Rough figures, taken from calculations and perturbed at random

According to approximate HSE06, the B-B pair (B_C–B_C) in C (Fd-3m) has a (0/−) level's depth below the conduction band minimum of 3.55 eV. At the approximate HSE06 level, Si replacing Al (Si_Al) in θ-Al2O3 shows a (+/−) level's depth below the conduction band minimum of -0.12 eV. According to approximate HSE06, Si on Hf's site in HfZrO4 (Pc) (an ordered alloy) has a (+/0) level's depth below the conduction band minimum of 4.52 eV. According to approximate HSE06, Al on Si's site next to Zr on Si's site in alpha-quartz SiO2 (P3221) has a (0/−) level's depth below the conduction band minimum of 5.92 eV.